Surrogate-model predictions

Pa$\bar{3}$ palladium diarsenide (100) with an I4/mmm indium(001) overlayer was studied in ML-predicted r2SCAN+rVV10, where its ideal work of separation equals 1.41 J m⁻².
Within ML-predicted r2SCAN+rVV10, Al(001) on TiSi-ended Ti5Si3(10−11) (Mn5Si3 structure) (remark: this method has passed no lab check, and failed one on pairs that react) is found to have an ideal work of separation of 2.77 J m⁻².
Within ML-predicted r2SCAN+rVV10, P63/mmc Mo2GaC(0001) on P63/mmc Cd(10-11) is found to have an ideal work of separation of 3.07 J m⁻².
I4/mmm NbGa$_{3}$(101) with a P4$_{2}$/mnm molybdenum dioxide (101) overlayer was studied in ML-predicted r2SCAN+rVV10, where its ideal work of separation equals 2.23 J m⁻².
Within ML-predicted r2SCAN+rVV10, calcium(111) on a molybdenum diboride (10$\bar{1}$4) substrate (remark: this method has passed no lab check, and failed one on pairs that react) is found to have an ideal work of separation of 2.51 J m⁻².
C2/m HgCdO$_{2}$(100) with a R$\bar{3}$m barium hexafluoronickelate(IV) (11$\bar{2}$0) overlayer was studied in ML-predicted r2SCAN+rVV10, where its ideal work of separation equals 0.55 J m⁻².
Within ML-predicted r2SCAN+rVV10, P4/nmm TaMoN(001) on Pm-3m YAg(111) is found to have an ideal work of separation of 1.73 J m⁻².
Fm$\bar{3}$m magnesium selenide (100) with a Cm InGa$_{3}$N$_{4}$(010) [wurtzite (11-20)] overlayer was studied in ML-predicted r2SCAN+rVV10, where its ideal work of separation equals 1.94 J m⁻².